1. rhombohedral LiRhO₂(10-14)/cubic MgSe₂(100) heterointerface: ML-r²SCAN+rVV10 with HSE06 band edges barrier height for electrons going from the substrate to the film 0.47 eV
2. monoclinic Nb₂O₅(001)/orthorhombic BaPdS₂(110) heterointerface: ML-r²SCAN+rVV10 with HSE06 band edges barrier height for electrons going from the substrate to the film -0.43 eV
3. tetragonal ZrO₂(001)/tetragonal SrO₂(001) heterointerface: ML-r²SCAN+rVV10 with HSE06 band edges barrier height for electrons going from the substrate to the film -0.71 eV
4. Pnma GeS(100) on Pm-3m SrZrO3(100): ML-r²SCAN+rVV10 with HSE06 band edges barrier height for electrons going from the substrate to the film -0.94 eV
5. tetragonal Cs₂HgO₂(110)/trigonal La₂O₃(0001) heterointerface: ML-r²SCAN+rVV10 with HSE06 band edges barrier height for electrons going from the substrate to the film -1.85 eV
6. cubic BAs(110)/rhombohedral LaAlO₃(11-20) heterointerface: ML-r²SCAN+rVV10 with HSE06 band edges barrier height for electrons going from the substrate to the film 0.50 eV
7. F-43m ZnS(110) on P21/m Zn3Mo2O9(001): ML-r²SCAN+rVV10 with HSE06 band edges barrier height for electrons going from the substrate to the film 0.24 eV
8. Fm-3m BaF2(110) on R-3m LaCuO2(01-12): ML-r²SCAN+rVV10 with HSE06 band edges barrier height for electrons going from the substrate to the film 0.98 eV